Machine-learning estimates (not simulated directly).

Task: estimate the ML-r²SCAN result for Na3Li6Y2ScSb6 [#164].
Answer: SOC-corrected cohesive energy 3.11 eV/atom

Task: estimate the ML-r²SCAN result for Ta5Fe6Mg [#71].
Answer: SOC-corrected cohesive energy 5.58 eV/atom

Q: What does ML-r²SCAN give for MnPt2Ga4 [#166]?
A: The SOC-corrected cohesive energy is 4.08 eV/atom.

Task: estimate the ML-r²SCAN result for HfCoRuMn [#216].
Answer: SOC-corrected cohesive energy 5.38 eV/atom